formula; symmetry; method; remark; absolute spin polarisation at the Fermi level [%]
monoclinic La3Ni2Zn4; C2/m; ML-r²SCAN; -; 3.5
monoclinic LaNiSe2; C2/m; ML-r²SCAN; -; 29.5
DyMn4Si2; Pnnm; ML-r²SCAN; 4f moments left out; 0.1
hexagonal ZrCoGa; P-62m; ML-r²SCAN; -; 0.5
YFe2CoSi2B2; Cmmm; ML-r²SCAN; -; 0.1
orthorhombic DyCrOs4; Pbam; ML-r²SCAN; 4f moments left out; 0.2
Ni6CdAl; R-3m; ML-r²SCAN; -; 56.5
monoclinic ZrCo2As3; P2_1; ML-r²SCAN+rVV10; -; 2.1